Compound & Space group & Theory & Interband ε2 (1 eV) \\
\hline
PdRhBi & C2/m & ML-r2SCAN & 38.1 \\